Surrogate-model predictions

crystal & theory & remark & W$_{sep}$ [J/m^2] \\
\hline
orthorhombic BaPd(010)/rhombohedral Bi$_2$Te$_2$S(0001) stack & estimated r2SCAN+rVV10 & this method failed a lab check: work of separation & 0.8 \\
cubic Si(110)/hexagonal SrAgP(10$\bar{1}$0) stack & estimated r2SCAN+rVV10 & - & 1.2 \\
Bi(0001) on YF3(010) (β-YF3 structure) & estimated r2SCAN+rVV10 & this method failed a lab check: a work of adhesion's change between two substrates & 0.2 \\
Ta-terminated Ta$_2$AlC(0001) (211 MAX type) with a La(001) overlayer & estimated r2SCAN+rVV10 & this method has passed no lab check, and failed one on pairs that react & 2.9 \\